monoclinic Ba$_3$Bi$_5$NbO$_{14}$ [C2, monoclinic] | ML-r2SCAN meta-GGA | electron effective mass: 0.65 mₑ
AlC$_3$Nb$_4$ MAX phase | ML-r2SCAN meta-GGA | enthalpy of formation: -0.64 eV/atom
Si$_{0.6875}$Ge$_{0.3125}$/Si$_{0.3125}$Ge$_{0.6875}$ interface, (001) orientation, at the in-plane lattice constant of Si$_{0.25}$Ge$_{0.75}$ | ML-HSE06 + spin-orbit coupling (remark: this method failed a lab check) | valence band offset ΔE$_v$ (positive if lower in Si$_{0.3125}$Ge$_{0.6875}$): -0.20 eV
HfCoGe2 [P4/nmm] | ML-r2SCAN+rVV10 | K$_0$: 150 GPa
amorphous Ge51Te33As16 | ML-r2SCAN+rVV10 (remark: a learned potential made the glass) | per-atom formation energy: 0.09 eV/atom
Ni$_3$Sn$_4$/Si (111) Schottky junction | ML-r2SCAN with HSE06 band edges (remark: this method failed a lab check) | barrier height Φ$_{Bn}$: 0.61 eV
cubic BiRhSe [P2$_1$3, cubic], point defect $\mathrm{Br_{Se}}$, at the allowed chemical potentials that minimize its formation energy | ML-r2SCAN with HSE06 band edges (remark: further charges may be stable) | formation energy for E$_F$ in the middle of the band gap: 0.62 eV
Zn26AlS27 [F-43m] | ML-r2SCAN meta-GGA | modulus of rigidity (G): 33.3 GPa
trigonal Ag$_3$B$_9$Ba$_7$Lu$_2$O$_{28}$ [P321, trigonal], 300 K | ML-r2SCAN meta-GGA | isotope-pure lattice thermal conductivity (LTC): 1.39 W/(m K)
orthorhombic lutetium chromite [Imma, orthorhombic] | ML-r2SCAN+U | valence-band hole effective mass: 3.5 mₑ
orthorhombic barium gallate [Pna2$_1$, orthorhombic], (010) surface, from the bulk band edges | ML-r2SCAN meta-GGA | IP: 6.43 eV
Ti10Sn6B [P-31m] | ML-r2SCAN meta-GGA | predicted VBM–CBM gap: 0.00 eV
GdCo2B2 [I4/mmm] | ML-DFT (PBEsol) | room-temperature resistivity: 14.2 μΩ-cm
monoclinic Cs$_4$P$_2$PdSe$_8$ [C2, monoclinic] | ML-r2SCAN+rVV10 | K$_0$: 15.4 GPa
Fm-3m CaSe (100)/I4/mcm TlInSe$_2$ (211) interface | ML-r2SCAN+rVV10 with HSE06 band edges | valence band offset ΔE$_v$ (positive if lower in TlInSe$_2$): -0.63 eV
monolayer phosphorene on Ti3C2Cl2 | ML-r2SCAN+rVV10 with HSE06 band edges (remark: this method failed a lab check) | barrier height Φ$_{Bn}$: 0.72 eV
triclinic Ba$_8$Cr$_7$F$_{40}$Sb [P1, triclinic] | ML-r2SCAN+U | enthalpy of formation: -3.57 eV/atom
film of P-42$_1$m BaTe$_3$ (100) on I-42d CuInS$_2$ (110) | ML-r2SCAN+rVV10 (remark: this method failed a lab check) | work per unit area to separate the interface into two free surfaces: 0.44 J/m^2
Mn5O6 [C2/m], (20-1) surface, from the bulk band edges | ML-r2SCAN meta-GGA | IP: 4.07 eV
tetragonal ordered KMgAs$_{0.5}$P$_{0.5}$ [P4mm, tetragonal], (203) surface, from the bulk band edges | ML-r2SCAN+rVV10 | IP: 3.34 eV
VAsO4 [P-1], V and As on each other's sites, charge: 0 | ML-r2SCAN meta-GGA | antisite pair formation energy (nearby sites): 1.54 eV
a-Ti$_{0.32}$N$_{0.63}$H$_{0.05}$ (ρ = 3.114 g/cm³) | ML-r2SCAN meta-GGA (remark: a learned potential made the glass) | zero-frequency dielectric constant: 22.5
tetragonal Au$_4$Ba$_5$Si [P4/mmm, tetragonal] | ML-r2SCAN meta-GGA | predicted VBM–CBM gap: 0.00 eV
MoSi$_2$ (110)/1L-antimonene | ML-r2SCAN+rVV10 with HSE06 band edges (remark: this method failed a lab check) | barrier height Φ$_{Bn}$: 0.72 eV